Estimates, from a fitted model

Columns: ML-estimated total thermal conductivity [W/(m K)]; ML-estimated bulk modulus [GPa]; ML-estimated highest phonon frequency [cm⁻¹]; ML-estimated Young modulus [GPa]; ML-estimated hardness [GPa]
Ge0.6Sn0.4S2: 2.6 19.6 420 32.8 2.16
AlSm3O6: 2.8 146 720 170 9.3
zero-dimensional perovskite SnCs4Br6: 0.30 10.3 140 14.5 0.493
CuAs2: 13 83 270 105 4.99
Sn0.12SPb0.88: 0.9 49.2 130 69 0.69
CuCo0.04Sn1.96S4: 1.2 57 340 58 2.38
Sc0.98In0.02NiSb: 7.0 107 250 154 6.4
Fe0.88Cu0.12Cr2S4: 2.8 84 380 98 2.87
PrHF10Al2: 2.1 58 1300 87 3.88
In2NiSe4: 2.4 36.0 270 44.6 2.03
LiLuW2O8: 3.1 121 930 112 5.1
AlSi (F-43m): 28 79 390 104 5.4
Si0.8Sn0.2 (Fd-3m): 32 82 490 126 7.7
KAsS2 (P2_1/c): 1.5 15.3 390 20.5 0.57
MgSiP0.4N1.6Yb0.02O0.03: 13 146 910 210 15.0
AgCr1.79Sn0.21S4 (Fd-3m): 1.5 85 390 67 3.28